Neural-network predictions (not calculations).

ML-DFT-r2SCAN predicts that Cu3S8Ta4 in P6_3mc has a plasma energy of 1.7 eV.
ML-DFT-r2SCAN predicts that BFe5Sn2 in I4/mcm has a plasma energy of 3.1 eV.
ML-DFT-r2SCAN predicts that CaPtGe2Si in I4mm has a plasma energy of 4.9 eV.
ML-r²SCAN+rVV10 predicts that Y2InTe4 in Fd-3m has a plasma energy of 2.2 eV.
ML-DFT-r2SCAN predicts that Ni2PdZn8 in Pmmn has a plasma energy of 6.3 eV.
ML-DFT-r2SCAN gives Bi2NaTl in P4/mmm a plasma energy of 6.7 eV.
ML-DFT-r2SCAN gives GeTi8 in I4/mmm a plasma energy of 2.3 eV.
ML-DFT-r2SCAN predicts that Cr3O12RuSr3 in P2 has a plasma energy of 0.6 eV.